Machine-learning estimates, not calculations

1. hexagonal La2O3 [P-3m1], C on La's site next to Sr on La's site: ML-predicted HSE06 binding energy of the -6 complex -0.35 eV
2. m-hafnium(IV) oxide, complex formed by a vanadium interstitial defect and a Ta dopant on a Hf site: ML-HSE06 hybrid DFT E_bind (Fermi level at the host's own trapped hole's level, positive means attraction) -0.53 eV